Calculated results with some random noise added

Within approximate HSE06, As on Te's site next to interstitial H in zinc-blende CdTe in F-43m is found to have an association energy (energy released on pairing) for n-type limit, E$_F$ = E$_c$ of 0.97 eV.
The vacancy-K pair (V$_{Sn}$–K$_{Sn}$) in tetragonal tin monoxide was studied in approximate HSE06, where its association energy (energy released on pairing) for E$_F$ = E$_v$ + E$_g$/2 equals -0.06 eV.
The Ta-Al pair (Ta$_{Hf}$–Al$_{Hf}$) in baddeleyite-type hafnium oxide was studied in approximate HSE06, where its association energy (energy released on pairing) for (Al$_{Hf}$-Ta$_{Hf}$)$^{-}$ from Al$_{Hf}^{-}$ + Ta$_{Hf}^{0}$ equals 0.07 eV.
The Mg-C pair (Mg$_{Ga}$–C$_{N}$) in gallium nitride was studied in approximate HSE06, where its (4+/2+) thermodynamic transition level below the conduction band edge equals 2.06 eV.